At the ML-DD-r2SCANH with spin-orbit coupling level, HgZrH6 (R-3) shows a bandgap difference (lowest direct − fundamental, DD-r2SCANH) of 0.264 eV.
At the ML-DD-r2SCANH with spin-orbit coupling level, KHg4Bi5Te6S6 (P1) shows a bandgap difference (lowest direct − fundamental, DD-r2SCANH) of 0.081 eV.
At the ML-DD-r2SCANH with spin-orbit coupling level, CsTi₃TcBi₂O₁₃ (P1) shows a bandgap difference (lowest direct − fundamental, DD-r2SCANH) of 0.055 eV.
At the ML-DD-r2SCANH with spin-orbit coupling level, SnSb4Mg8 (F-43m) shows a bandgap difference (lowest direct − fundamental, DD-r2SCANH) of 0.152 eV.